Learned estimates of DFT results

ML-r2SCAN+rVV10 with HSE06 band edges predicts that a film of body-centered tetragonal In(101) on cubic Li<sub>2</sub>Se(111) (remark: this method failed a lab check) has an n-type SBH of 1.78 eV. ML-r2SCAN+rVV10 gives amorphous W48Hf44Si8 oxide (remark: a learned potential made the glass) an elastic modulus (E) of 59 GPa. ML-r2SCAN+rVV10 with HSE06 band edges predicts that a film of fcc Ag(110) on cubic CuCl(110) (remark: this method failed a lab check) has an n-type SBH of 1.36 eV. ML-DFT-r2SCAN predicts that CaRhCd<sub>3</sub> (space group P2<sub>1</sub>/m, No. 11) has a predicted E<sub>gap</sub> of 0.00 eV.